crystal	space group	system	method	result
Ca$_{2}$GeO$_{4}$(100) on top of tetragonal PbTiO$_{3}$(210)	-	-	ML-r2SCAN+rVV10 with HSE06 band edges	valence-band edge of the film above that of the substrate -1.75 eV
Ru9Ge7Sb8	Fm-3m	neutral Ge vacancy, Ge-rich	ML-r²SCAN	E$_{form}$ 1.87 eV